Rough figures, taken from calculations and perturbed at random

monoclinic HfO2, Mg_Hf-W_Hf complex
functional: approximate HSE06
energy gain upon Mg_Hf(-2) + W_Hf(-1) → Mg_Hf–W_Hf(-3): -0.55 eV